A machine-learned model estimated all of the following values to approximate the stated functional; they are not calculations or measurements. Some random noise has been added.

The entry for the Ag(111)/α-cristobalite-type SiO2(111) stack with 11.4 atoms of Cr per square nanometre between the layers (remark: not checked against measurements) records the ML-predicted r2SCAN work of separation after relaxation as about 1.11 J/m2.
The ML-predicted r2SCAN relaxed work of separation (cost per unit area of detaching the film, with the impurity on the more favourable face) for Nb(110) on LaOCl(001) (matlockite structure) with 8.9e14 Cl atoms per square centimetre where the two meet (remark: not checked against measurements) is about 0.1 J/m².
Here the relaxed separation energy per unit area for an overlayer of TiN(001) on ilmenite-type ZnTiO3(10-14) with 3.5 C atoms per square nanometre at the buried interface (remark: this method failed a lab check: a work of adhesion's change between two substrates) is given by ML-predicted r2SCAN+rVV10 as 1.47 J/m2.
Q: What is the ML-predicted r2SCAN separation energy per unit area (after relaxation, impurity kept on the side that minimizes the energy) for the W(110)-on-Hf-ended SrHfO3(101) (orthorhombic perovskite structure) interface carrying 1.5 atoms/nm² of P (remark: not checked against measurements)? A: 0.9 J/m².
According to ML-predicted r2SCAN, the work of adhesion (energy per area to part the interface into relaxed surfaces, leaving the impurity where the energy is lower) for a layer of Co(0001) on a substrate of TaN(110) (rock salt structure) with 2/3 ML of H sandwiched between them (remark: not checked against measurements) equals about 2.6 J/m2.
